Machine-learning estimates, not calculations

* Pmmn Cu3Ge(001) on Pm-3m TbZn(100): ML-estimated r2SCAN+rVV10 work of separation per unit area 2.87 J m-2
* Pnma Pt2Ge3(001) on P6/mmm CoSn(10-10): ML-estimated r2SCAN+rVV10 work of separation per unit area 2.48 J m-2
* Cs2PtCl6(110) on a GdAlO3(100) substrate: ML-estimated r2SCAN+rVV10 work of separation per unit area 1 J m-2
* Fm-3m Rh(100) on P-31c Ti6O(0001): ML-estimated r2SCAN+rVV10 work of separation per unit area 6.55 J m-2
* YIr2(111) on a ZrIr3(111) substrate: ML-estimated r2SCAN+rVV10 work of separation per unit area 4.68 J m-2
* Mn2Au(110) on a BaAg5(10-10) substrate: ML-estimated r2SCAN+rVV10 work of separation per unit area 1.77 J m-2
* Os(0001) on GeO2(0001) (quartz structure): ML-estimated r2SCAN+rVV10 (remark: this method failed a lab check: a work of adhesion's change between two substrates) interface separation energy 0.68 J m-2
* Mo2GaC(0001) on a MnSe(100) substrate: ML-estimated r2SCAN+rVV10 (remark: this method failed a lab check: work of separation) work of separation per unit area 2.32 J m-2
* Ag2ZnSnS4(103) on a MgTiO3(01-12) substrate: ML-estimated r2SCAN+rVV10 work of separation per unit area 0.83 J m-2
* HgCdTe2(001) [zincblende (100)] on a ScPdSb(110) substrate: ML-estimated r2SCAN+rVV10 work of separation per unit area 1.1 J m-2
* cubic HfO2(110) on a CsGeI3(11-20) substrate: ML-estimated r2SCAN+rVV10 work of separation per unit area 0.35 J m-2
* I4/mmm HfH2(101) on Pmc21 ScAlN2(100) [wurtzite (11-20)]: ML-estimated r2SCAN+rVV10 (remark: this method failed a lab check: work of separation) work of separation per unit area 2 J m-2